Near room temperature, the ML-estimated highest phonon frequency of MgGe$_{2}$N$_{2}$ is 770 cm⁻¹.
C2S4O's room-temperature ML-estimated highest optical phonon frequency is 2248 cm⁻¹.
PbZnF4 / ML-estimated highest phonon frequency / 455 cm⁻¹
Figure 3. Structure of RbCa2IO6, whose ML-estimated highest optical phonon frequency is 710 cm⁻¹.